Estimates, from a fitted model

# ML-estimated volume per atom [Å³ per atom]; ML-estimated formation enthalpy [eV/atom]
ThNa2Cl6 (P321), 27.3 -2.33
ThGe2 (P63/mmc), 22.8 -0.62
UAs3O2F17, 15.06 -2.49
K2SrTh2W6O24, 13.95 -2.71
Th2B10Rh, 10.44 -0.62
ThPo, 29.6 -1.06
Th3AlIn, 29.2 -0.39
H6MnTh6N2Cl2Se, 16.87 -1.39
Zn2.73Al0.18N1.8Pu0.2, 12.18 -0.37
UAlAu2, 19.44 -0.49
CdThS3, 23.7 -1.64
Tb2CaSe2U2O14, 14.45 -2.83
ThOF4, 14.92 -3.44
K2PuF5, 17.36 -3.59
U2.98La0.02Fe2Ge7, 17.98 -0.42
ThMn8, 14.87 -0.07
AcAl3Mo3H14, 9.44 -0.18
Pu3Ge2, 24.0 -0.70
NpMgTl, 25.5 -0.22
Np3S4, 21.7 -1.94
U3Tl2Cl4O20, 17.13 -1.51
UPtP, 18.62 -1.12
Hf2USi2, 19.33 -0.72
ThHfO4, 13.34 -4.07